| Compound | Space group | Functional | Result |
|---|---|---|---|
| CsK$_{2}$Cd$_{2}$Cl$_{7}$ | I4/mmm | ML-r2SCAN+rVV10 | effective mass of holes 1.89 m0 |
| Cs5PuO6 | C2/m | ML-DFT (r2SCAN) | effective mass of holes 3.4 m0 |
| MnNiSbO$_{6}$ | P312 | ML-DFT (r2SCAN) | effective mass of holes 2.94 m0 |
| TiGaPb$_{4}$O$_{10}$ | P1 | ML-r2SCAN+rVV10 | effective mass of holes 2.92 m0 |
| Sr$_{2}$ScTaS$_{6}$ | P2$_{1}$/c | ML-DFT (r2SCAN) | effective mass of holes 1.35 m0 |
| La$_{6}$AsPO$_{14}$ | I4/mmm | ML-DFT (r2SCAN) | effective mass of holes 3.09 m0 |
| TlAgBaCl6 | P312 | ML-r2SCAN+rVV10 | effective mass of holes 8.6 m0 |
| GdB$_{3}$O$_{6}$ | Pca2$_{1}$ | ML-DFT (r2SCAN) | effective mass of holes 5.9 m0 |
| PtTiF$_{6}$ | C2/m | ML-DFT (r2SCAN) | effective mass of holes 7.9 m0 |
| Sr$_{4}$Sb$_{2}$O | I4mm | ML-HSE06 with spin-orbit coupling where it matters, averaged at 300 K, over all directions | avg. m$_{h}$* at the HSE06 level 0.42 m0 |
| MgZrV$_{2}$O$_{6}$ | P1 | ML-r2SCAN+U | effective mass of holes 11.6 m0 |
| NaZn$_{3}$Ag$_{3}$F$_{10}$ | C2/c | ML-DFT (r2SCAN) | effective mass of holes 12.8 m0 |